Estimates, from a fitted model

# ML-estimated E_g [electron volts]; ML-estimated atomic volume [Å³]; ML-estimated enthalpy of formation [eV/atom]; ML-estimated melting point [K]
Mg(BiTe2)2: 0.31 31.8 -0.40 958
Sn0.92Cu0.08O2: 3.63 11.77 -1.9 1843
LaSI: 3.53 32.1 -2.2 1548
Tb4Si2Se3O7: 2.97 15.31 -3.1 1909
SnS0.88Se0.12: 1.07 24.7 -0.50 1023
Ba3Gd2(PO4)4: 6.69 13.73 -3.3 1707
Cu3LaS3: 1.64 18.29 -1.1 1422
W0.2Mo0.8Rh2O6: 0.83 10.68 -1.4 1686